Estimates for ideal, clean interfaces

Fm-3m HfO2(110) on I4/mcm BaTe2(112); estimated r2SCAN+rVV10; work of separation 0.74 J m⁻²